Approximate values: calculated results with some random noise added.

The segregation energy per defect that approximate r2SCAN assigns to a Σ3(112) grain boundary in Mo with C in hole 2, in a 3-fold cell is about -1.68 eV.
Note on a (10-11) grain boundary in Ru with C at interstitial sites 2 and 3: segregation energy per defect with approximate r2SCAN is -0.33 eV.
For the (10-11) ruthenium grain boundary containing an interstitial oxygen impurity in cavity 3, we find the approximate r2SCAN segregation energy per defect to be about -1.02 eV.
This section concerns a Σ9(221) grain boundary in Co with C in hole 1 and C in hole 3, whose segregation energy per defect in approximate r2SCAN (Ansatz) is about -0.6 eV.
The approximate r2SCAN value of the segregation energy per defect for Σ9(114) W GB + Cl_W (loose site) is -2.7 eV.
For reference, the approximate LDA (VASP, mesh ang: 32) segregation energy per defect for the second structural variant of the Σ9(114) boundary in cobalt with one carbon atom in interstice 1 and another in interstice 3 is -0.29 eV.
The segregation energy per defect that approximate r2SCAN assigns to the Co Σ19(331) GB with interstitial F at site 1 is about -2.7 eV.
Our approximate r2SCAN estimate of the segregation energy per defect for a (10-12) grain boundary in Ru with C in hole 2 and S for its tight atom is -1.7 eV.
The approximate r2SCAN result for the segregation energy per defect of a Σ11(113) coincidence-site-lattice boundary in copper hosting carbon in interstitial cavity 1 (cell size ×2) is -0.91 eV.
At the approximate r2SCAN level, the segregation energy per defect for a (11-21) grain boundary in Ru with S in hole 1 and S in hole 2 and S for its roomy atom is about -2.2 eV.
Using approximate r2SCAN (VASP, on a learned potential's structure, cutoff ev: 450, mesh ang: 32, semicore: True), we find that the segregation energy per defect for the Σ9(221) rhodium grain boundary containing an interstitial oxygen impurity at position 1 is about -0.95 eV.
Next is the (10-11) ruthenium grain boundary containing an interstitial carbon impurity in cavity 3, where approximate r2SCAN puts the segregation energy per defect at about -0.42 eV.
For the segregation energy per defect of a Σ5(310) Rh GB with B_i at site 1, approximate r2SCAN (VASP, on a learned potential's structure, coarse mesh) yields -1.02 eV.
The approximate r2SCAN (Ansatz, relaxing) segregation energy per defect for a Σ5(210) grain boundary in Cu with Si in hole 1 is -0.7 eV.
What does approximate r2SCAN give for the segregation energy per defect of a Σ9(221) grain boundary in Rh with B in hole 1 and O in hole 2 and S in hole 3? -1.0 eV.
With the approximate r2SCAN functional, the segregation energy per defect for the W Σ3(112) GB with interstitial B (site 1) and substitutional Si (small-volume site) in a 2× supercell works out to -0.9 eV.
If approximate r2SCAN (Ansatz, on a learned potential's structure, mesh ang: 32) is used for a (10-12) grain boundary in ruthenium where C occupies void 3 and S replaces the host atom at the compressed site, the resulting segregation energy per defect is -1.03 eV.
